Estimated by a model fitted to DFT

surrogate HSE predicts that the Sb$_\text{La}$-V$_\text{La}$ associate in hexagonal lanthanum sesquioxide (P-3m1) (remark: shallow levels aren't counted) has a transition level above valence band (-3/-5) of 4.57 eV.

ML-HSE gives the In$_\text{Hf}$-Mn$_\text{i}$ associate in monoclinic hafnium(IV) oxide (P2$_1$/c) (remark: shallow levels aren't counted) a transition level above valence band (+2/+1) of 2.24 eV.

ML-estimated HSE predicts that the Ga$_\text{Hf}$-F$_\text{i}$ associate in ordered Hf$_{0.5}$Zr$_{0.5}$O$_2$ (Pc) (ordered mixed crystal) (remark: shallow levels aren't counted) has a transition level above valence band (0/-2) of 1.58 eV.

estimated HSE gives the Na$_\text{i}$-O$_\text{i}$ associate in alpha-aluminum(III) oxide (remark: shallow levels aren't counted) a transition level above valence band (+2/+1) of 0.75 eV.

ML-estimated HSE predicts that the Be$_\text{i}$-H$_\text{i}$ associate in low quartz (silicon(IV) oxide) (remark: shallow levels aren't counted) has a transition level above valence band (+3/+1) of 2.16 eV.

surrogate HSE gives the Sb$_\text{C}$-O$_\text{i}$ associate in 4H-carborundum (P6$_3$mc) (remark: shallow levels aren't counted) a transition level above valence band (+1/-1) of 1.93 eV.

surrogate HSE predicts that the Si$_\text{i}$-Si$_\text{i}$ associate in elemental silicon (remark: shallow levels aren't counted) has a transition level above valence band (+1/0) of 0.37 eV.